Estimates from a network trained on simulations for real and hypothetical materials:

Calculations on rhombohedral Ga₂Cu₃Ni₉Sb₂ (space group R3m, #160) with ML-DFT-r2SCAN yield a bulk elastic modulus of 170 GPa. Calculations on triclinic C₁₆H₃₆Ag₂N₈O₈ (space group P1̄, #2) with ML-r2SCAN+rVV10 yield a bulk elastic modulus of 17.2 GPa. With ML-DFT-r2SCAN, we obtain for orthorhombic Mg₃Rh₃Bi (space group Pna2₁, #33) a bulk elastic modulus of 105 GPa. With ML-r2SCAN+U, we obtain for monoclinic SrCa₃Np₈O₂₇ (space group Pc, #7) a bulk elastic modulus of 104 GPa. Calculations on tetragonal Sc₂Zr₂CBi₂ (space group I4/mmm, #139) with ML-DFT-r2SCAN yield a bulk elastic modulus of 81 GPa. Calculations on hexagonal Ga₅S₇(SH) (space group P6₃mc, #186) with ML-DFT-r2SCAN yield a bulk elastic modulus of 51.2 GPa. With ML-r2SCAN+rVV10, we obtain for orthorhombic ZnTeS₃ (space group Pna2₁, #33) a bulk elastic modulus of 27.5 GPa. Calculations on rhombohedral Sr₆Mn₅O₁₅ (space group R32, #155) with ML-r2SCAN+U yield a bulk elastic modulus of 111 GPa. With ML-r2SCAN+rVV10, we obtain for triclinic GeTe₃ (space group P1, #1) a bulk elastic modulus of 20.6 GPa. Calculations on tetragonal Pa₃AsN₄ (space group P4/mmm, #123) with ML-DFT-r2SCAN yield a bulk elastic modulus of 169 GPa. With ML-DFT-r2SCAN, we obtain for tetragonal AgAlSnSe₄ (space group I4̄, #82) a bulk elastic modulus of 32.2 GPa. With ML-r2SCAN+rVV10, we obtain for KZnI3 (space group Cmc21) a bulk elastic modulus of 12.0 GPa. Calculations on Ca3Pt4Al7 (space group C2/m) with ML-DFT-r2SCAN yield a bulk elastic modulus of 99 GPa. With ML-DFT-r2SCAN, we obtain for trigonal YRh(BO₃)₂ (space group P3̄, #147) a bulk elastic modulus of 178 GPa. With ML-DFT-r2SCAN, we obtain for monoclinic K₄IrO₄ (space group C2/m, #12) a bulk elastic modulus of 37.5 GPa. With ML-DFT-r2SCAN, we obtain for hexagonal Sr₁₀Al₄CoHg₃ (space group P6/mmm, #191) a bulk elastic modulus of 26.8 GPa. Calculations on Sr7CaZr8As2P14 (space group I41/amd) with ML-DFT-r2SCAN yield a bulk elastic modulus of 78 GPa. With ML-DFT-r2SCAN, we obtain for Nb2VBi (space group P42/mmc) a bulk elastic modulus of 158 GPa. With ML-DFT-r2SCAN, we obtain for orthorhombic Ba₂Ca₂Zn₃In₃Bi (space group Ima2, #46) a bulk elastic modulus of 36.8 GPa. Calculations on Li15Sb3Te2O13 (space group P21/c) with ML-DFT-r2SCAN yield a bulk elastic modulus of 67 GPa. With ML-DFT-r2SCAN, we obtain for orthorhombic BiInSn₂O₈ (space group Immm, #71) a bulk elastic modulus of 181 GPa. With ML-r2SCAN+rVV10, we obtain for triclinic K₄Al₂CuSn₂S₁₂ (space group P1̄, #2) a bulk elastic modulus of 20.7 GPa. With ML-DFT-r2SCAN, we obtain for tetragonal Y₄Zr₅NbGaN₉ (space group P4/mmm, #123) a bulk elastic modulus of 199 GPa. With ML-DFT-r2SCAN, we obtain for tetragonal NaYZn₂F₈ (space group I422, #97) a bulk elastic modulus of 83 GPa.